compound & symmetry & method & 11 component of the elastic stiffness tensor in Voigt notation [GPa] \\
\hline
Ti$_5$Al$_2$N$_3$ & No. 166 & ML-r2SCAN & 360 \\
Y2Ag2Te3S & Cm & ML-r2SCAN+rVV10 and r2SCAN & 87 \\
Hf$_2$Rb & No. 194 & ML-r2SCAN & 69 \\
titanium monotelluride & No. 62 & ML-r2SCAN & 112 \\